# Approximate values from a learned model for known or invented materials

Compound  Functional  Remark  Estimated E_Tauc [eV]
melt-quenched amorphous As11Ge19Se70  ML-r2SCAN with HSE06's shift  a learned potential made the glass; this method failed a lab check  1.73